Formula  Symmetry  System  Functional  Remark  Result
a-S₀.₈Sb₀.₁Te₀.₁  -  -  ML-r²SCAN+D3  a learned potential made the glass  energy of formation per atom 0.03 eV atom⁻¹
β-Al0.25In0.25Ga1.5O3/β-AlGaO3 on β-Al0.75Ga1.25O3(−201)  -  -  an ML model of a dielectric-dependent hybrid+SOC  this method failed a lab check  band offset VBM(β-Al₀.₂₅In₀.₂₅Ga₁.₅O₃) − VBM(β-AlGaO₃) 0.39 eV
tetragonal TiTaCu₂Ge₄  P4mm, no. 99  -  ML-r2SCAN meta-GGA  -  predicted band gap Eg 0.00 eV
monoclinic InBi₇N₈  Cm, no. 8  N on the Bi site  ML-r²SCAN with HSE06 band edges  further charges may be stable  E(+1/0) - E_VBM 0.63 eV
TiZn3 on H-terminated diamond(111)  -  -  ML-r2SCAN meta-GGA  -  γ_int 0.25 J m-2
Al₀.₈₁₂₅Ga₀.₁₈₇₅As₀.₉₃₇₅P₀.₀₆₂₅/Al₀.₃₇₅Ga₀.₆₂₅As₀.₈₇₅P₀.₁₂₅ heterojunction, pseudomorphic on GaAs(001)  -  -  ML-HSE06+SOC  this method failed a lab check  band offset CBM(Al₀.₃₇₅Ga₀.₆₂₅As₀.₈₇₅P₀.₁₂₅) − CBM(Al₀.₈₁₂₅Ga₀.₁₈₇₅As₀.₉₃₇₅P₀.₀₆₂₅) 0.17 eV
rhombohedral CaIn₂As₂  R3̄m, no. 166  (101̄4) surface, from the bulk band edges  ML-r2SCAN meta-GGA  -  ionization potential (IP) 3.34 eV
a-Zr₀.₆₂Si₀.₃₈O₂  -  -  ML-r²SCAN with HSE06's shift  a learned potential made the glass; this method failed a lab check  predicted Tauc optical gap 5.40 eV
triclinic Cd₄SiGe₃N₈  P1̄, no. 2  300 K  ML-r2SCAN meta-GGA  -  lattice contribution to thermal conductivity in the isotopically pure limit 14.0 W m-1 K-1
tetragonal Sr₂Rh₃Bi₄  P4mm, no. 99  -  ML-r2SCAN meta-GGA  -  predicted band gap Eg 0.00 eV
Th2MoCl8  C2/m  -  ML-r²SCAN+U+rVV10  -  electron effective mass m* 4.8 m₀
BaZnO2  P3121  Ni on Zn's site  ML-HSE06 hybrid DFT  further charges may be stable  E(+1/0) - E_VBM 1.29 eV
Ga4Ge2O8(OH)F3  Pc  -  ML-r2SCAN meta-GGA  -  heat of formation -2.10 eV atom⁻¹
CaPt3  P63/mmc  -  ML-r2SCAN meta-GGA  -  shear modulus 55 GPa
tetragonal Zn₃BeO₄  I4̄2m, no. 121  (102) surface, from the bulk band edges  ML-HSE06 hybrid DFT  -  ionization potential (IP) 7.18 eV
orthorhombic CuW₃O₆  Cmmm, no. 65  -  ML-HSE06 hybrid DFT  -  predicted band gap Eg 0.00 eV